Values estimated by a neural network for possibly hypothetical materials.

Compound; Space group; System; Functional; Remark; Result
N2STi3; P63/mmc; -; ML-r2SCAN+rVV10; -; bulk modulus K 234 GPa
a-Si0.61B0.22Al0.17O1.805; -; -; ML-r²SCAN; a learned potential made the glass; static relative permittivity 4.1
BaGaInS4; Cccm; -; ML-r²SCAN; -; effective mass of holes 1.3 m₀
BrClP2Zn4; I-42m; Br self-interstitial, in the growth that favours it most; ML-r2SCAN with HSE06 band edges; further charges may be stable; energy of defect formation with the Fermi level at the gap centre 2.8 eV
ClGaS4Sr3; Pnma; -; ML-r2SCAN+rVV10; without LO-TO splitting; ω_max(Γ) 400 cm-1
cubic KI(110) on top of orthorhombic ScAlO3(100); -; -; ML-r2SCAN+rVV10 with HSE06 band edges; -; band offset VBM(KI) − VBM(ScAlO3) 1.3 eV
InS6Y3; R3; C incorporated on the S sublattice; ML-HSE06; further charges may be stable; ε(1+/0) − E_v 1.6 eV
As4Ba5Bi6In2; Cm; -; ML-r2SCAN+rVV10; -; elastic shear modulus 17 GPa
CuPSZr; P3m1; -; ML-r²SCAN; -; enthalpy of formation -1.1 eV atom⁻¹
Ca5Al2Bi6; Pbam; (210) surface; ML-r2SCAN+rVV10; -; work function φ 4.0 eV
Fe0.65Zr0.2Ni0.15 metallic glass; -; -; ML-r²SCAN; a learned potential made the glass; formation energy per atom (E_form) 0.0 eV atom⁻¹
Si(100)–Fe3Si interface, with interfacial Ga; -; -; ML-r²SCAN; -; interfacial energy σ 2.1 J/m²
zinc metaborate; C2/c; (100) surface plane, from the bulk band edges; ML-r²SCAN; -; E_vac − E_VBM 7.0 eV
Au2GaNb; P4/mmm; (100) surface plane; ML-r²SCAN; -; E_surf 1.3 J/m²
GaNi6Rh; C2/m; -; ML-r²SCAN; -; free-carrier plasma frequency 4.4 eV
amorphous SiO2/HfO2 with an oxide layer of 75% Dy and 25% Eu; -; -; ML-r²SCAN; "a learned potential made the glass; this method failed a lab check; the HfO2 is largely crystalline"; threshold voltage shift ΔV_th -0.41 V
Co8CrZr3; R3m; -; ML-r²SCAN; -; enthalpy of formation -0.2 eV atom⁻¹
film of TaN(10-10) [P-6m2] on tetragonal CuAl2(211); -; -; ML-r2SCAN+rVV10; this method failed a lab check; work of separation per unit area 2.0 J/m²
Ga12MgY4; Im-3m; -; ML-r2SCAN+rVV10, quasi-harmonic to first order; -; r2SCAN-calculated average linear thermal expansivity at T = 300 K 16 ×10⁻⁶ K⁻¹
F5MgMn; P21/c; -; ML-r2SCAN+U; -; CBM effective mass 9 m₀
palladium; Fm-3m; single gallium impurity atom; ML-r²SCAN; -; ΔH_sol (elemental solute reference) -2.0 eV
As2C2CaS2; C2/c; at 300 K; ML-r²SCAN; -; lattice thermal conductivity without isotope scattering 1.0 W m-1 K-1
CuSiSe2; P-1; N on Se's site; ML-HSE06; further charges may be stable; ε(0/1−) − E_v 0.3 eV
tetragonal AlGaAs2(001) [zincblende (100)] on top of cubic Ca3SnO(110); -; -; ML-r2SCAN+rVV10 with HSE06 band edges; -; band offset VBM(AlGaAs2) − VBM(Ca3SnO) -1.2 eV